# Values estimated by a neural network for known or invented materials (not first-principles results)

We ran ML-r²SCAN on Ta8Al21V28Ga3Co4 (space group Cmc21) and found that its hyperbolic bandwidth is 0.000 eV.

We ran ML-r²SCAN on CaRu$_{4}$Si$_{2}$ (space group Cmmm, No. 65) and found that its 700–1350 nm absorption cross section per volume of a sphere in water in the small-particle limit is 3.17 μm²/μm³.

When V$_{6}$Mn$_{16}$Ge$_{7}$ (space group Fm-3m, No. 225) is calculated with ML-r²SCAN, the ρ$_{0}$ × λ is 29.4 ×10⁻¹⁶ Ω m².

When Sb2CrTi (space group P4/mmm) is calculated with ML-r²SCAN, the smallest principal value of unscreened ħω_p is 2.55 eV.